Estimated by a model fitted to DFT

Compound & Space group & Case & Method & Result \\
\hline
2H-WS2 & P63/mmc & first-neighbour pair formed by substitutional Y on the W site and an extra Fe atom between lattice sites & estimated HSE06 & complex binding energy for total charge 0 1.54 eV \\
quartz (SiO2) & P3221 & vacant Si site next to an interstitial N atom & surrogate HSE06 & fixed-charge binding energy for v_Si(0) + N_i(0) → v_Si–N_i(0) 4.11 eV \\